Surrogate-model predictions for possibly hypothetical materials (not simulated directly).

Crystal	Symmetry	Case	Method	Result
Hg3Ac3RbH6Br10	C2	-	ML-r2SCAN+rVV10	energy offset of the second conduction band from the first 0.48 eV
Mn4Ga8Ba5O21	I-42d	-	ML-r2SCAN+U	ZPVE 59.2 meV per atom
CsSc3F10	Pmma	at 300 K	ML-DFT (r2SCAN)	median free path ℓ of the phonons that carry heat 4.1 nm
Ga6Sr4O13	I-43m	-	ML-r2SCAN shifted to the HSE06 gap+SOC	reciprocal dispersive power 36.5
C5H5Cl2Ru	C2/c	-	ML-r2SCAN+rVV10 and r2SCAN	stabilisation energy of the electron polaron 71 meV
Ga4PdRh	P2/m	-	ML-r2SCAN+rVV10	real part of the dielectric constant at a wavelength of 633 nm -1.7
Au9Al16Zr8Sr9	I4/mmm	-	ML-DFT (r2SCAN)	v_t 2.40 km s⁻¹
C13H12O5	P21	-	ML-r2SCAN+rVV10 shifted to the HSE06 gap	optical absorption coefficient for vertical transitions at a wavelength of 589 nm 0.0 per μm